Estimated by a model fitted to DFT

Calculations on Ir<sub>2</sub>P(110) on Na<sub>2</sub>Se(110) with surrogate r2SCAN+rVV10 (remark: this method failed a lab check: work of separation) yield an ideal work of separation (W<sub>sep</sub>) of 1.1 J/m2.

With surrogate r2SCAN+rVV10, we obtain for Pd(111) on Rh(100) an ideal work of separation (W<sub>sep</sub>) of 4.25 J/m2.

Calculations on SnS<sub>2</sub>(0001) on LuNbO<sub>4</sub>(22-1) with surrogate r2SCAN+rVV10 yield an ideal work of separation (W<sub>sep</sub>) of 0.3 J/m2.

Calculations on TiB<sub>2</sub>(10-12) on LuNiSb(100) with surrogate r2SCAN+rVV10 (remark: this method failed a lab check: work of separation) yield an ideal work of separation (W<sub>sep</sub>) of 3.08 J/m2.